# Values estimated by a neural network for known or invented materials (not simulated directly)

Calculations on Sr2Ga(PO4)(OH)4 in I-4, #82 with ML-HSE yield an estimated band gap of 6.4 eV.